Approximate values from a learned model for known or invented materials (not first-principles results)

We ran ML-r2SCAN on a learned potential's paths on diffusion of interstitial B in tetragonal B$_{3}$PdAu$_{2}$ (I4mm) (path: the easiest) and found that its migration energy is 0.74 eV.
When O migration by the vacancy mechanism in Sc5Ge3O (P63/mcm) (path: the easiest) is calculated with ML-r2SCAN on a learned potential's paths, the migration energy is 2.34 eV.
When diffusion of interstitial Cu in tetragonal Cu$_{2}$CdSiPt$_{4}$ (I-42m) (ion charge: 1, path: the easiest) is calculated with ML-r2SCAN+rVV10 on a learned potential's paths, the migration energy is 0.29 eV.
When Cd migration by the vacancy mechanism in CdTe (F-43m) (charge: 2, path: the easiest) is calculated with ML-r2SCAN on a learned potential's paths, the migration energy is 0.94 eV.
When diffusion of interstitial F in orthorhombic BaMgF$_{4}$ (Cmc2$_{1}$) (ion charge: -1, path: the easiest) is calculated with ML-r2SCAN+U on a learned potential's paths, the migration energy is 0.16 eV.
When diffusion of interstitial Tl in cubic Nb$_{2}$Tl$_{6}$Sb$_{2}$Se$_{11}$ (I-43m) (ion charge: 1, path: the easiest) is calculated with ML-HSE06 on a learned potential's paths, the migration energy is 0.23 eV.
When migration of the Sb vacancy in monoclinic ordered Sr$_{3}$Al$_{3}$Sb$_{0.5}$As$_{0.5}$P$_{4}$ (P2$_{1}$/m) (ion charge: 2, path: the easiest) is calculated with ML-r2SCAN on a learned potential's paths, the migration energy is 1.90 eV.
When V migration by the vacancy mechanism in Sr4Ta3VO12 (P4/mnc) (path: the easiest) is calculated with ML-r2SCAN on a learned potential's paths, the migration energy is 2.51 eV.
When migration of the O vacancy in triclinic ordered Mg$_{0.5}$Cd$_{1.5}$P$_{2}$PdO$_{8}$ (P-1) (ion charge: -2, path: the easiest) is calculated with ML-r2SCAN on a learned potential's paths, the migration energy is 0.90 eV.
We ran ML-r2SCAN on a learned potential's paths on diffusion of interstitial Ru in tetragonal YFeRuP$_{2}$ (I-4m2) (path: the easiest) and found that its migration energy is 0.98 eV.
We ran ML-r2SCAN on a learned potential's paths on migration of the Sr vacancy in orthorhombic SrB$_{2}$Ta$_{2}$O$_{9}$ (Cmc2$_{1}$) (ion charge: 2, path: the easiest) and found that its migration energy is 3.97 eV.
We ran ML-HSE06 on a learned potential's paths on migration of the O vacancy in orthorhombic Ba$_{2}$SrHf$_{2}$O$_{7}$ (Pnma) (ion charge: -2, path: the easiest) and found that its migration energy is 0.56 eV.